Surrogate-model predictions

{"formula": "CoGa3(100) on AlSb(110)", "xc": "estimated r2SCAN+rVV10", "remark": "this method failed a lab check: work of separation", "work of separation [J/m2]": 1.41}
{"formula": "ThN(100) on Ni3B(011)", "xc": "estimated r2SCAN+rVV10", "work of separation [J/m2]": 3.32}
{"formula": "V3Sb(100) on PtTe2(0001)", "xc": "estimated r2SCAN+rVV10", "work of separation [J/m2]": 1.98}
{"formula": "WN(10-12) on AlAs(100)", "xc": "estimated r2SCAN+rVV10", "remark": "this method failed a lab check: work of separation", "work of separation [J/m2]": 3.15}
{"formula": "Cu(100) on MgSc2S4(100)", "xc": "estimated r2SCAN+rVV10", "remark": "this method failed a lab check: work of separation", "work of separation [J/m2]": 1.19}
{"formula": "RbTmO2(10-14) on GaSb(110)", "xc": "estimated r2SCAN+rVV10", "work of separation [J/m2]": 0.54}
{"formula": "Ca3WO6(10-1) on InGaP2(100) [zincblende (110)]", "xc": "estimated r2SCAN+rVV10", "work of separation [J/m2]": 1.26}
{"formula": "ZrSi(010) on La2Hf2O7(110)", "xc": "estimated r2SCAN+rVV10", "remark": "this method failed a lab check: work of separation", "work of separation [J/m2]": 0.95}
{"formula": "Pm-3m TiRu(100) on Fm-3m PbS(100)", "xc": "estimated r2SCAN+rVV10", "remark": "this method failed a lab check: work of separation", "work of separation [J/m2]": 2.66}
{"formula": "Nd2O2S(0001) on ZnO(10-10)", "xc": "estimated r2SCAN+rVV10", "work of separation [J/m2]": 1.18}
{"formula": "Ca3GeO(121) on TlCl(110)", "xc": "estimated r2SCAN+rVV10", "work of separation [J/m2]": 1.02}
{"formula": "AuSn(10-10) on WSe2(0001)", "xc": "estimated r2SCAN+rVV10", "remark": "this method failed a lab check: work of separation", "work of separation [J/m2]": 0.4}